Surrogate-model predictions

According to surrogate r2SCAN+rVV10, Pnma Ir3Si4(100) on I-42d ZnSnP2(100) (remark: this method failed a lab check: work of separation) has a work of separation of 1.86 J/m².
At the surrogate r2SCAN+rVV10 level, TiAl(101) on GaN(11−20) (wurtzite structure) (remark: this method failed its lab check) shows a work of separation of 2.69 J/m².
According to surrogate r2SCAN+rVV10, hexagonal Ti(0001) on hexagonal K$_{3}$P(10-10) (remark: this method failed a lab check: work of separation) has a work of separation of 1.05 J/m².
According to surrogate r2SCAN+rVV10, orthorhombic FeB(210) on cubic NaBr(100) (remark: this method failed a lab check: work of separation) has a work of separation of 0.55 J/m².
At the surrogate r2SCAN+rVV10 level, monoclinic TaS$_{3}$(10-2) on trigonal NiTe$_{2}$(0001) shows a work of separation of 0.23 J/m².
At the surrogate r2SCAN+rVV10 level, cubic AcH$_{2}$(110) on CrSi2-type TaGe$_{2}$(0001) shows a work of separation of 1.85 J/m².
According to surrogate r2SCAN+rVV10, cubic LaPd$_{3}$(100) on cubic Rb$_{2}$Se(110) (remark: this method failed a lab check: work of separation) has a work of separation of 0.91 J/m².
At the surrogate r2SCAN+rVV10 level, Pm-3m LaMg(110) on I4/mmm Mn3Ga(001) shows a work of separation of 2.24 J/m².
According to surrogate r2SCAN+rVV10, tetragonal Y$_{2}$BiO$_{2}$(103) on hexagonal LaGa$_{2}$(0001) has a work of separation of 1.63 J/m².
According to surrogate r2SCAN+rVV10, tetragonal SrGa$_{4}$(101) on delafossite PtCoO$_{2}$(01-12) has a work of separation of 2.13 J/m².
At the surrogate r2SCAN+rVV10 level, Pm-3m Sc3InN(110) on Fddd Sc2S3(001) (remark: this method failed a lab check: work of separation) shows a work of separation of 1.6 J/m².
At the surrogate r2SCAN+rVV10 level, tetragonal MoSi$_{2}$(110) on cubic TlBr(110) (remark: this method failed a lab check: work of separation) shows a work of separation of 0.92 J/m².
According to surrogate r2SCAN+rVV10, cubic Laves phase MgCu$_{2}$(100) on trigonal Ti$_{6}$O(10-10) has a work of separation of 3.72 J/m².
According to surrogate r2SCAN+rVV10, hexagonal Tc(0001) on cubic PdCu$_{3}$(100) has a work of separation of 4.03 J/m².
At the surrogate r2SCAN+rVV10 level, trigonal Ni$_{2}$In$_{3}$(0001) on cubic AlP(111)A (remark: this method failed a lab check: work of separation) shows a work of separation of 1.68 J/m².
At the surrogate r2SCAN+rVV10 level, Pm-3m YbHg(110) on Pm-3n Nb3Te(100) shows a work of separation of 2.49 J/m².
At the surrogate r2SCAN+rVV10 level, Pm-3m ScPd3(111) on Fm-3m CdF2(110) (remark: this method failed a lab check: work of separation) shows a work of separation of 1.67 J/m².
At the surrogate r2SCAN+rVV10 level, Pu2C3-type Y$_{2}$C$_{3}$(100) on cubic GaAs(100) (remark: this method failed a lab check: work of separation) shows a work of separation of 2.2 J/m².
At the surrogate r2SCAN+rVV10 level, cubic ZnAl$_{2}$O$_{4}$(110) on orthorhombic perovskite NdRhO$_{3}$(001) shows a work of separation of 2.71 J/m².
At the surrogate r2SCAN+rVV10 level, cubic LaRh$_{2}$(100) on cubic RbF(100) (remark: this method failed a lab check: work of separation) shows a work of separation of 0.64 J/m².
At the surrogate r2SCAN+rVV10 level, cubic CoSi$_{2}$(111) on Td-TaIrTe$_{4}$(001) shows a work of separation of 0.58 J/m².
According to surrogate r2SCAN+rVV10, cubic PbTe(100) on tetragonal AgYTe$_{2}$(001) has a work of separation of 0.4 J/m².
At the surrogate r2SCAN+rVV10 level, GdFeO3-type SrRuO$_{3}$(010) on hexagonal Ru(10-11) shows a work of separation of 3.38 J/m².
At the surrogate r2SCAN+rVV10 level, body-centered cubic Ta(100) on hexagonal GaN(10-10) (remark: this method failed a lab check: work of separation) shows a work of separation of 3.07 J/m².
At the surrogate r2SCAN+rVV10 level, tetragonal MoO$_{2}$(001) on cubic ZrC(100) shows a work of separation of 2.45 J/m².
At the surrogate r2SCAN+rVV10 level, tetragonal Hf$_{2}$Ge(112) on InSe(0001) (P-6m2) (remark: this method failed a lab check: work of separation) shows a work of separation of 1.76 J/m².
According to surrogate r2SCAN+rVV10, bcc Cr(111) on hexagonal Mg(0001) has a work of separation of 2.28 J/m².
At the surrogate r2SCAN+rVV10 level, orthorhombic Y$_{4}$C$_{5}$(010) on tetragonal Pd$_{4}$Se(100) shows a work of separation of 3.4 J/m².
According to surrogate r2SCAN+rVV10, Fm-3m Pd(111) on C2/m As2Te3(100) (remark: this method failed a lab check: work of separation) has a work of separation of 2.14 J/m².
At the surrogate r2SCAN+rVV10 level, rhombohedral MoB$_{2}$(10-11) on orthorhombic Cr$_{3}$C$_{2}$(101) shows a work of separation of 4.8 J/m².
At the surrogate r2SCAN+rVV10 level, orthorhombic Nb$_{5}$B$_{6}$(010) on orthorhombic SnS(100) (remark: this method failed a lab check: work of separation) shows a work of separation of 2.61 J/m².
According to surrogate r2SCAN+rVV10, C2/m TaAs2(10-1) on I4/mmm In(110) has a work of separation of 1.05 J/m².